Calculated results with some random noise added

{"formula": "ZnSe", "sg": "F-43m", "case": "interstitially diffusing Ga, q = +1, zinc-blende", "xc": "approximate HSE06", "activation energy for migration (in all three dimensions) [eV]": 0.88}
{"formula": "Si", "sg": "Fd-3m", "case": "W on interstitial sites [+1], diamond-cubic, unpaired electrons: 1", "xc": "approximate r2SCAN", "remark": "If the spin changes on the way, to 3 unpaired electrons, the barrier in r2SCAN could be as low as 2.05 eV; If the spin changes on the way, to 3 unpaired electrons, the barrier in HSE06 could be as low as 1.92 eV", "diffusion barrier (in all three dimensions) [eV]": 2.12}
{"formula": "monoclinic HfO2", "case": "W_Hf with a neighbouring V_Hf [-2]", "xc": "approximate r2SCAN", "remark": "The r2SCAN search in the smaller supercell gave a path whose top lies 0.2 eV above this path's highest saddle in that same cell", "long-range migration barrier (along [0 0 1]) [eV]": 3.32}